FeZnMgK4Te5 [P-4m2], (001) slab / ML-r²SCAN+rVV10 / estimated surface electronic gap: 1.03 eV
Bi2NiFeHf2 [C2/c], (11-3) slab / ML-r2SCAN / estimated surface electronic gap: 0.09 eV
FeGe3S4 [Pmn21], (010) slab / ML-r²SCAN+rVV10 / estimated surface electronic gap: 0.86 eV
GaLuO3 [R-3c], (10-14) surface / ML-r2SCAN / estimated surface electronic gap: 3.45 eV
chalcopyrite GaAgTe2, (102) slab / ML-r2SCAN / estimated surface electronic gap: 0.78 eV
Cd3AsI3 [R3m], (11-20) slab / ML-r²SCAN+rVV10 / estimated surface electronic gap: 1.47 eV
MoBaF6 [R-3], (11-20) slab / ML-r²SCAN+U / estimated surface electronic gap: 1.64 eV
Ra4Zr3O10 [I4/mmm], (101) surface / ML-r2SCAN / estimated surface electronic gap: 3.11 eV
BaInO2(O2) [P-1], (010) surface / ML-r2SCAN / estimated surface electronic gap: 1.69 eV
NiF2 [P42/mnm], (100) surface / ML-r²SCAN+U / estimated surface electronic gap: 4.11 eV
Sr2MgZnF8 [P2/c], (10-1) surface / ML-r2SCAN / estimated surface electronic gap: 5.88 eV
YS2 [P21/c], (100) slab / ML-r2SCAN / estimated surface electronic gap: 0.83 eV